Estimated by a model fitted to DFT

P-4m2 AlInAs2(112) [zincblende (110)] on Fd-3m Ge(110); estimated r2SCAN+rVV10; W_sep: 1.98 J m⁻²
hexagonal Zr5Al3C (0001)/orthorhombic PdGe (101) stack; estimated r2SCAN+rVV10; W_sep: 3.15 J m⁻²